Machine-learning estimates, not calculations

At the surrogate HSE level, the B_Hf–H_i pair in zircon-type HfSiO4 shows a pairing energy (B_Hf^-1 + H_i^+1 ⇌ (B_Hf–H_i)^0, energy released on pairing) of 1.94 eV.
According to ML-predicted HSE, N on O's site next to Ta on Cu's site in Cu2O in Pn-3m has a pairing energy (N_O^-1 + Ta_Cu^+2 ⇌ (N_O–Ta_Cu)^+1, energy released on pairing) of 1.66 eV.